Machine-learning estimates, not calculations

crystal, method, remark, W_sep [J/m²]
Fm-3m DyH2(111) on Pnma SnSe(100), estimated r2SCAN+rVV10, this method failed a lab check: work of separation, 0.8